Zn (0001) contact to WSSe monolayer (Se side down) / ML-r²SCAN+rVV10 / unrelaxed work of separation W_sep: 0.43 J/m²
HfCa3O5 (space group C2) / ML-r²SCAN / predicted band gap: 4.41 eV
Ir3OsZrSc (space group R3m) / ML-r²SCAN / bulk modulus: 254 GPa
Fe3C (010) grown on ZrSiSe (001) / ML-r²SCAN+rVV10 (remark: this method failed a lab check) / interface separation energy: 1.66 J/m²
Tl (0001)/MoO3 (100) stack / ML-r²SCAN+rVV10 (remark: this method failed a lab check) / work of interfacial separation per unit area: 0.71 J/m²
Pt9Te4 (space group P2_1/c), (110) surface plane / ML-r²SCAN / surface energy: 0.69 J/m²
CaO (100) on a GaS (0001) substrate / ML-r²SCAN+rVV10 with HSE06 band edges / valence-band offset (film minus the substrate): 0.73 eV
amorphous SiO2/HfO2 with an oxide layer of 75% B and 25% Pm / ML-r²SCAN (remark: a learned potential made the glass; this method failed a lab check; the HfO2 is largely crystalline) / V_t shift: -0.295 V